Q: What does ML-r2SCAN with HSE06's shift give for Si–La–B–P–O–N glass (31.5 at.% Si, 2.7 at.% La, 2.3 at.% B, 2.3 at.% P, 30.6 at.% O and 30.6 at.% N) (remark: a learned potential made the glass; this method failed a lab check)?
A: The estimated Tauc gap is 4.98 eV.

Task: estimate the ML-r2SCAN with HSE06's shift result for Si–Al–Zr–O glass (12 at.% Si, 12 at.% Al, 11.3 at.% Zr and 64.7 at.% O) (remark: a learned potential made the glass; this method failed a lab check).
Answer: estimated Tauc gap 5.61 eV